crystal & space group & system & theory & remark & result \\
\hline
W$_{2}$Ba$_{3}$O$_{9}$ & R$\bar{3}$c & vanadium on the W site & ML-HSE06 & further charges may be stable & transition level above valence band (0/-1) 1.26 eV \\
Cd$_{4}$Ta$_{2}$CaLi$_{10}$O$_{15}$ & P$\bar{1}$ & - & ML-r²SCAN & - & electronic permittivity by r2SCAN 3.85 \\
amorphous SiO$_{2}$/HfO$_{2}$ gate stack with 75% Ac–25% Na oxide dipole layer & - & - & ML-r²SCAN & a learned potential made the glass; this method failed a lab check; the HfO2 is largely crystalline & threshold shift -0.920 V \\
amorphous Si17Ga83 & - & - & an ML model of a learned potential & - & density 4.54 g/cm³ \\